Machine-learning estimates for materials that may not exist.

[ML-HSE06 with spin–orbit coupling] In₀.₀₆₂₅Al₀.₉₃₇₅As/Al₀.₅Ga₀.₅As₀.₆₈₇₅Sb₀.₃₁₂₅, (001) orientation, at the in-plane lattice constant of GaP (remark: this method failed a lab check): ΔEc (Al₀.₅Ga₀.₅As₀.₆₈₇₅Sb₀.₃₁₂₅ relative to In₀.₀₆₂₅Al₀.₉₃₇₅As) = 0.13 eV
[ML-HSE06 with spin–orbit coupling] Cd0.1875Mg0.8125S0.6875Te0.3125/Hg0.4375Mg0.5625Se on InP(001) (remark: this method failed a lab check): ΔEc (Hg₀.₄₃₇₅Mg₀.₅₆₂₅Se relative to Cd₀.₁₈₇₅Mg₀.₈₁₂₅S₀.₆₈₇₅Te₀.₃₁₂₅) = -1.11 eV
[ML-HSE06 with spin–orbit coupling] Ge₀.₉₀₆₂₅Sn₀.₀₉₃₇₅/In₀.₂₅Ga₀.₇₅As, (001) orientation, at the in-plane lattice constant of InAs (remark: this method failed a lab check): ΔEc (In₀.₂₅Ga₀.₇₅As relative to Ge₀.₉₀₆₂₅Sn₀.₀₉₃₇₅) = 0.09 eV
[ML-HSE06 with spin–orbit coupling] Zn₀.₃₇₅Cd₀.₆₂₅Se/In₀.₅₆₂₅Al₀.₄₃₇₅As, (001) orientation, at the in-plane lattice constant of InAs (remark: this method failed a lab check): ΔEc (In₀.₅₆₂₅Al₀.₄₃₇₅As relative to Zn₀.₃₇₅Cd₀.₆₂₅Se) = 0.16 eV
[ML-HSE06 with spin–orbit coupling] In₀.₆₂₅Ga₀.₃₇₅As/Zn₀.₉₃₇₅Mg₀.₀₆₂₅Se, (001) orientation, at the in-plane lattice constant of Si₀.₂₅Ge₀.₇₅ (remark: this method failed a lab check): ΔEc (Zn₀.₉₃₇₅Mg₀.₀₆₂₅Se relative to In₀.₆₂₅Ga₀.₃₇₅As) = 0.61 eV
[ML-HSE06 with spin–orbit coupling] InAs0.875Sb0.125/Zn0.0625Cd0.9375S0.625Se0.375 on InP(001) (remark: this method failed a lab check): ΔEc (Zn₀.₀₆₂₅Cd₀.₉₃₇₅S₀.₆₂₅Se₀.₃₇₅ relative to InAs₀.₈₇₅Sb₀.₁₂₅) = 0.23 eV
[ML-HSE06 with spin–orbit coupling] AlAs₀.₆₂₅Sb₀.₃₇₅/Hg₀.₁₈₇₅Zn₀.₈₁₂₅S₀.₆₈₇₅Se₀.₁₂₅Te₀.₁₈₇₅, (110) orientation, at the in-plane lattice constant of Ge (remark: this method failed a lab check): ΔEc (Hg₀.₁₈₇₅Zn₀.₈₁₂₅S₀.₆₈₇₅Se₀.₁₂₅Te₀.₁₈₇₅ relative to AlAs₀.₆₂₅Sb₀.₃₇₅) = -0.23 eV
[ML-HSE06 with spin–orbit coupling] In₀.₇₅Al₀.₁₈₇₅Ga₀.₀₆₂₅As/GaSb, (001) orientation, at the in-plane lattice constant of InAs (remark: this method failed a lab check): ΔEc (GaSb relative to In₀.₇₅Al₀.₁₈₇₅Ga₀.₀₆₂₅As) = 0.69 eV